Machine-learning estimates, not calculations

{"compound": "monoclinic Ga2O3", "system": "interstitial K next to Sc at a site normally held by Ga", "method": "ML-predicted HSE06", "binding energy, neutral complex from neutral partners [eV]": 0.12}
{"compound": "quartz (silicon(IV) oxide)", "space_group": "P3221", "system": "defect pair of vanadium in an interstitial position and Be in an interstitial position", "method": "ML-estimated HSE06", "remark": "shallow levels aren't counted", "transition level below conduction band (+1/0) [eV]": 1.48}
{"compound": "wurtzite GaN", "space_group": "P63mc", "system": "nearest-neighbor pair of an extra, interstitial Na atom and Fe in place of one Ga atom", "method": "ML-HSE06", "binding energy in the neutral charge state [eV]": 1.23}
{"compound": "rock-salt MgO", "system": "F occupying one O site with interstitial N as its nearest neighbour", "method": "ML-estimated HSE06", "remark": "shallow levels aren't counted", "thermodynamic charge transition level (+2/+1) from the valence band [eV]": 1.73}
{"compound": "zinc-blende InP", "system": "B occupying one In site and the B_In substitutional defect side by side", "method": "ML-HSE06", "binding energy (attraction positive) for B_In(0) + B_In(0) → B_In–B_In(0) [eV]": -0.24}
{"compound": "zircon-type HfSiO4", "system": "In_Si-In_Si complex", "method": "ML-HSE06", "binding energy (positive if they attract) (Fermi level at mid-gap) [eV]": -0.42}
{"compound": "theta-Al2O3", "system": "Nb on Al's site next to Y on Al's site", "method": "ML-predicted HSE06", "energy lowering upon pairing, Nb_Al(+2) + Y_Al(0) → Nb_Al–Y_Al(+2) [eV]": 0.15}
{"compound": "cubic Y2O3", "space_group": "Ia-3", "system": "Fe_Y-Mg_Y complex", "method": "ML-HSE06", "remark": "shallow levels aren't counted", "charge transition level (-1/-2) below the conduction band minimum [eV]": 2.29}
{"compound": "HfO2", "space_group": "Pca21", "system": "single Ti atom replacing Hf and the Ni_i defect on neighbouring sites", "method": "ML-estimated HSE06", "remark": "shallow levels aren't counted", "thermodynamic 0/-1 level above the valence band [eV]": 3.77}
{"compound": "rock-salt TiN", "system": "vacancy-assisted Cu on N sites (with V_N)", "method": "ML-predicted r2SCAN", "energy barrier for diffusion (excluding formation) [eV]": 3.47}
{"compound": "C", "space_group": "Fd-3m", "system": "Be_C-Cl_i complex", "method": "estimated HSE06", "remark": "shallow levels aren't counted", "position of the 0/-1 level above the VBM [eV]": 2.09}
{"compound": "2H-AlN", "system": "Ga on Al's site next to interstitial Cl", "method": "estimated HSE06", "remark": "shallow levels aren't counted", "transition level above valence band (0/-1) [eV]": 3.21}
{"compound": "bixbyite In2O3", "space_group": "Ia-3", "system": "P-on-O substitution adjacent to Mg occupying one In site", "method": "ML-HSE06", "binding energy (positive if they attract) (Mg_In(-1) + P_O(+5) → Mg_In–P_O(+4)) [eV]": 2.93}
{"compound": "4H-SiC", "system": "O on the C site paired with interstitial Be", "method": "estimated HSE06", "remark": "shallow levels aren't counted", "E(+4/+2) − E_VBM [eV]": 0.39}
{"compound": "baddeleyite (ZrO2)", "system": "complex of Ga occupying one Zr site and the W_Zr substitutional defect at nearest-neighbour separation", "method": "surrogate HSE06", "remark": "shallow levels aren't counted", "thermodynamic charge transition level (0/-1) from the valence band [eV]": 3.77}
{"compound": "α-SnO", "space_group": "P4/nmm", "system": "Cu_Sn-Na_Sn pair", "method": "ML-predicted HSE06", "remark": "shallow levels aren't counted", "-1/-2 thermodynamic level (from VBM) [eV]": 0.51}
{"compound": "zinc-blende SiGe", "space_group": "F-43m", "system": "one Sb atom in place of a host Ge atom with the La-on-Si substitution as its nearest neighbour, an ordered alloy", "method": "surrogate HSE06", "remark": "shallow levels aren't counted", "energy of the +1/0 transition above the valence band top [eV]": 0.17}
{"compound": "2H-WSe2", "space_group": "P63/mmc", "system": "Li_W-N_Se complex", "method": "estimated HSE06", "remark": "shallow levels aren't counted", "(-2/-3) level measured from the valence band maximum [eV]": 1.1}
{"compound": "CuAu-I ordered InGaAs2", "system": "Be on Ga's site next to Lu on In's site, an ordered alloy", "method": "ML-predicted HSE06", "binding energy (positive if they attract) (Be_Ga(-1) + Lu_In(0) → Be_Ga–Lu_In(-1)) [eV]": 0.01}
{"compound": "rutile SnO2", "system": "Sn_O-Ta_Sn pair", "method": "estimated HSE06", "remark": "shallow levels aren't counted", "transition level below conduction band (+2/+1) [eV]": 1.15}
{"compound": "ZrSiO4", "space_group": "I41/amd", "system": "Al_Si-Na_Zr complex", "method": "ML-estimated HSE06", "binding energy for all-neutral constituents [eV]": 0.7}
{"compound": "bulk 2H-MoS2", "system": "Ti_Mo-Zn_Mo pair", "method": "ML-predicted HSE06", "remark": "shallow levels aren't counted", "position of the -2/-3 level above the VBM [eV]": 1.22}
{"compound": "zinc-blende GaP", "system": "Be on Ga's site next to Zr on Ga's site", "method": "estimated HSE06", "E_B (neutral) [eV]": 2.27}
{"compound": "β-Si3N4", "system": "substitutional La on the Si site immediately neighbouring substitutional Al on the Si site", "method": "surrogate HSE06", "energy gain upon Al_Si(-1) + La_Si(-1) → Al_Si–La_Si(-2) [eV]": -0.66}